Learned estimates of DFT results

ML-r2SCAN on a learned potential's paths predicts that V(H) migration in ferroelectric KH2AsO4 (ion charge: 2, path: the easiest) has a diffusion energy barrier of 0.6 eV.

ML-r2SCAN+rVV10 with HSE06 band edges predicts that trigonal MgCl2(0001) deposited on hexagonal AgCoO2(0001) has a ΔE_v (film relative to the substrate) of -4.7 eV.

ML-HSEsol gives ZnAg5SnTeSe4S2 [Cmm2] (remark: without LO-TO splitting) a top zone-centre optical mode of 315 cm-1.

ML-r²SCAN predicts that Ga5As3Se3 [Cm] has a predicted energy band gap of 1.0 eV.

ML-r²SCAN predicts that intermetallic BaAgIn2Ga [I4mm] has an unscreened plasma frequency of 5.2 eV.

ML-r2SCAN, with HSE06's ε∞ gives gadolinium hafnium oxide (Gd2Hf3O9) [Imma] a static k value of 31.

ML-r2SCAN with HSE06's shift predicts that amorphous hafnium aluminum oxynitride (Al/(Hf+Al) = 0.42, N/(N+O) = 0.38) (remark: a learned potential made the glass; this method failed a lab check) has a predicted E_g (Tauc) of 3.8 eV.

ML-r2SCAN with HSE06's shift predicts that amorphous Ti0.17Hf0.12Se0.71 (remark: a learned potential made the glass; this method failed a lab check) has a predicted E_g (Tauc) of 1.7 eV.

ML-r2SCAN+U predicts that GdY3Sc4Ti4O20 [Pm] has a predicted energy band gap of 3.5 eV.

ML-DD-RSH-CAM gives C on Bi's site in Ba2MgBiSb [Cmc21] (remark: further charges may be stable) an ε(0/-) − E_v of 0.8 eV.

ML-r²SCAN gives intermetallic Sr3Ca12Y [P4/mmm] a bulk modulus of 17 GPa.

ML-r²SCAN gives the HfSn/SiGe(100) interface an interfacial energy of 0.5 J m-2.

ML-HSE06 + SOC gives the ZnSeTe (Te fraction 0.5)–In0.3125Al0.625Ga0.0625As0.5Sb0.5 heterointerface, (001) orientation, at the in-plane lattice constant of InP (remark: this method failed a lab check) a ΔE_c (second layer relative to the first layer) of 0.1 eV.

ML-r²SCAN predicts that the LaGe/ZnO(000-1) interface has an interfacial energy of -4.3 J m-2.

ML-r²SCAN predicts that NaHfO(AsO4) [Pna21] has a bulk modulus of 75 GPa.

ML-r2SCAN+U predicts that CrSnAsO6 [P42nm] (at 300 kelvin) has an isotopically pure κ_ph of 29 W/m-K.

ML-r2SCAN+rVV10 with HSE06 band edges predicts that cubic ScPd3(110) on tetragonal PrOI(001) (remark: this method failed a lab check; 4f levels left out) has a Schottky barrier height for electrons of 1.2 eV.

an ML model of a dielectric-dependent hybrid + SOC predicts that the β-Al0.5In0.25Ga1.25O3–β-Al0.75In0.25GaO3 heterointerface, (010) orientation, at the in-plane lattice constant of β-Al1.5In0.25Ga0.25O3 (remark: this method failed a lab check) has a ΔE_c (second layer relative to the first layer) of 0.3 eV.

ML-r2SCAN+U gives the (112) surface of MgSO4 [Cmcm] an ionization potential (IP) of 8.3 eV.

ML-r²SCAN gives intermetallic TiCo4Ga5 [P4/mmm] a rigidity modulus of 86 GPa.

ML-r2SCAN+rVV10 gives Pm-3m NiAl(111) on I-42d ZnSnAs2(110) (remark: this method failed a lab check) an ideal work of separation (W_sep) of 2.2 J m-2.

ML-r2SCAN+rVV10 with HSE06 band edges gives rock-salt MgO(100) deposited on monoclinic HfTe3(001) a ΔE_v (film relative to the substrate) of -1.1 eV.

ML-r2SCAN with HSE06 band edges gives a substitutional O impurity at the N site in scandium gallium nitride (ScGa3N4) [Cm] (at the allowed chemical potentials that minimize its formation energy) (remark: further charges may be stable) a defect formation energy at mid-gap of -0.3 eV.

ML-HSE06 gives a substitutional N impurity at the O site in magnesium vanadium oxide (MgV2O6) [C2/m] (remark: further charges may be stable) an ε(+/0) − E_v of 1.4 eV.